CaMo2O7 (C2/c); ML-DFT (r2SCAN); r2SCAN high-frequency relative permittivity 3.03
Cu2RhO2F (Cmcm); ML-r2SCAN and HSE06; clamped-ion dielectric permittivity ε(∞) 5.91
ordered Mg0.25Cd0.75S (P-43m); ML-hybrid DFT (HSE06); clamped-ion dielectric permittivity ε(∞) 4.77
Co3Zn3WO6(PO4)2 (P321); ML-r2SCANh; clamped-ion dielectric permittivity ε(∞) 3.40
PbB2S4 (R-3m); ML-hybrid DFT (HSE06); clamped-ion dielectric permittivity ε(∞) 6.67
In4SiCO10 (P-1); ML-DFT (r2SCAN); r2SCAN high-frequency relative permittivity 3.73
B22P4S3 (C2/m); ML-DFT (r2SCAN); r2SCAN high-frequency relative permittivity 6.93
LiMg2SbP (P2/c); ML-DFT (r2SCAN); clamped-ion dielectric permittivity ε(∞) 9.1
SrSn3Te4 (R-3m); ML-hybrid DFT (HSE06); clamped-ion dielectric permittivity ε(∞) 19.4
Pb7CuGa16Te16Se16 (C2); ML-DFT (r2SCAN); clamped-ion dielectric permittivity ε(∞) 9.6
ferric vanadate-II; ML-hybrid DFT (HSE06); clamped-ion dielectric permittivity ε(∞) 4.72
ZrMoO4 (I4_1/a); ML-HSE06, on the structure from r2SCAN+U; clamped-ion dielectric permittivity ε(∞) 5.88
Bi4(P2S6)3 (P2_1/c); ML-DFT (r2SCAN); r2SCAN high-frequency relative permittivity 7.16
germanium(II) oxide (GeO) (Pca2_1); ML-r2SCAN and r2SCAN+rVV10; clamped-ion dielectric permittivity ε(∞) 5.48
SrBiCuS3 (P2_1/m); ML-hybrid DFT (HSE06); clamped-ion dielectric permittivity ε(∞) 7.03
Rh2AsP3 (Pm); ML-DFT (r2SCAN); clamped-ion dielectric permittivity ε(∞) 19.7
Ba2LaCr2TaO8 (P4/mmm); ML-r2SCAN+U and HSE06; clamped-ion dielectric permittivity ε(∞) 4.99
SbN2OF9 (Cc); ML-hybrid DFT (HSE06); clamped-ion dielectric permittivity ε(∞) 2.00
Li4CrO5 (C2/c); ML-DFT (r2SCAN); r2SCAN high-frequency relative permittivity 4.64
CsAlGeTe4 (I-4); ML-r2SCAN and r2SCAN+rVV10; clamped-ion dielectric permittivity ε(∞) 6.55
ordered GeSe0.75S0.25 (P-1); ML-r2SCAN and r2SCAN+rVV10; clamped-ion dielectric permittivity ε(∞) 12.2
Sr2Ag2F7 (C2/m); ML-hybrid DFT (HSE06); clamped-ion dielectric permittivity ε(∞) 3.17
Ra2Co(SeO3)2Br2 (Pnnm); ML-hybrid DFT (HSE06); clamped-ion dielectric permittivity ε(∞) 3.40
Cs2Te3Se4 (Fmmm); ML-DFT (r2SCAN); r2SCAN high-frequency relative permittivity 6.79